triclinic AsBa₇Bi₄Mg₂Sb (space group P1̄, no. 2) was studied in ML-HSE06 hybrid DFT, where its clamped-ion dielectric permittivity ε(∞) equals 10.
trigonal CGe (space group P3m1, no. 156) was studied in ML-r2SCAN meta-GGA, where its ε_∞ (r2SCAN) equals 7.3.